crystal	symmetry	functional	cohesive energy with spin-orbit coupling [eV/atom]
Ca₃IrSb₃	I4mm, #107	ML-r²SCAN	3.7
Hf₅ZrAs₃	C2/m, #12	ML-r²SCAN	5.8
Ca₂AgSc	P4/mmm, #123	ML-r²SCAN	2.9
BaAl14Zn6In10	R-3m	ML-r²SCAN	2.6
Ta₂CrRu₃	R-3m, #166	ML-r²SCAN	6.3
Ta₂Be₃Al	Pccn, #56	ML-r²SCAN	5.3
Ru2AgPt9	P4/mmm	ML-r²SCAN	5.1
Cu₆Zn₃Sn₃Te₄S₈	Cm, #8	ML-r²SCAN	3.3
In₄AlSb	P6₃/m, #176	ML-r²SCAN	2.4
Ca₂Au₂Ag	Cmmm, #65	ML-r2SCAN+rVV10	3.7
La2Au4Ga3Bi	P-4m2	ML-r²SCAN	3.9
Cs2Rb5Au3O2	I4/mmm	ML-r²SCAN	2.4
TaAlWIr	R3m, #160	ML-r²SCAN	6.7
Ge₂Mg₄PtAu	Amm2, #38	ML-r²SCAN	3.3
MgAuGe	P63mc	ML-r²SCAN	3.4
Y₄In₃Li	Pmm2, #25	ML-r²SCAN	3.6
YMgTl	P-62m, #189	ML-r²SCAN	3.0
PbZrO₄	I4₁md, #109	ML-r²SCAN	5.4
Zr₃WC₂Sb₂	P3m1, #156	ML-r²SCAN	6.2
Pu₂Na₄SbAs₃	P-4m2, #115	ML-r²SCAN	3.0
MgBeTe2	P-4m2	ML-r2SCAN+rVV10	3.2
Mg₃Zn₄Sn₃Pt₁₄	Cm, #8	ML-r²SCAN	4.4
FeGa₂Sn	I4₁22, #98	ML-r²SCAN	3.2
TaAl₅Sb₂O₁₅	Pmc2₁, #26	ML-r²SCAN	5.9